Estimated by a model fitted to DFT

ML-predicted r2SCAN+rVV10 run on Sr4P2O(001) (I4/mmm)/SrCaGe(100) (Pnma) stack finished: interfacial work of separation = 1.16 J/m2
ML-predicted r2SCAN+rVV10 run on I4/mmm NbPd3(001) on Imm2 SrSi6N8(010) (remark: this method failed a lab check: work of separation) finished: interfacial work of separation = 2.85 J/m2